# Output of a DFT surrogate for materials that may not exist (not simulated directly)

| formula | space group | case | functional | result |
|---|---|---|---|---|
| orthorhombic ZrNBr | Pmmn, orthorhombic | absolute temperature 300 K | ML-r²SCAN+rVV10 | isotopically pure lattice thermal conductivity 8.5 W/(m·K) |
| hexagonal Ca3Ga2As2S2 | P6_3/mmc, hexagonal | temperature: 300 | ML-r²SCAN | mean κ_lat at 300 K with no phonon–isotope scattering (r2SCAN phonon BTE) 6.0 W/(m·K) |
| orthorhombic Y(CO3)Cl | Pnma, orthorhombic | absolute temperature 300 K | ML-r²SCAN | isotopically pure lattice thermal conductivity 2.31 W/(m·K) |
| hexagonal Hf8Ti2S3O21 | P-6c2, hexagonal | absolute temperature 300 K | ML-r²SCAN+rVV10 | isotopically pure lattice thermal conductivity 3.5 W/(m·K) |